Surrogate-model predictions

crystal	functional	remark	work per unit area to separate the interface into two free surfaces [J/m²]
hexagonal Hf(10-10) grown on orthorhombic Cs2P3(001)	ML-predicted r²SCAN+rVV10	this method failed a lab check: work of separation	1.2
tetragonal K2PtCl4(001) grown on monoclinic ScTaO4(11-1)	ML-predicted r²SCAN+rVV10	-	0.26
hexagonal TaS2(0001) grown on rhombohedral Pt3Te4(0001)	ML-predicted r²SCAN+rVV10	-	0.43
hexagonal Ru(0001) grown on cubic HfRu(100)	ML-predicted r²SCAN+rVV10	-	5.16
cubic ThN(100) grown on tetragonal MoO2(001)	ML-predicted r²SCAN+rVV10	-	3.65
hexagonal LaZn5(0001) grown on rhombohedral Sb2Te2Se(0001)	ML-predicted r²SCAN+rVV10	this method failed a lab check: work of separation	1.11
hexagonal Y5Ge3(0001) grown on cubic CuI(111)A	ML-predicted r²SCAN+rVV10	this method failed a lab check: work of separation	1.83
tetragonal Pt3Ge(101) grown on cubic SrTl(110)	ML-predicted r²SCAN+rVV10	-	2.51